A fitted model's guesses for possibly hypothetical materials (not calculations):

Formula; Method; Remark; Young's modulus (Y) [GPa]
amorphous Al71B29 oxynitride with 8% N; ML-r2SCAN+rVV10; a learned potential made the glass; 135
amorphous As–Te–Se (52 at.% As, 20 at.% Te and 28 at.% Se); ML-r2SCAN+rVV10; a learned potential made the glass; 17.9
amorphous Lu0.36Al0.26La0.24Hf0.14Ox; ML-r2SCAN+rVV10; a learned potential made the glass; 111
amorphous Co–Ni–P (74 at.% Co, 18 at.% Ni and 8 at.% P); ML-DFT-r2SCAN; "a learned potential made the glass; the modulus is about 15% above a fully relaxed glass's"; 150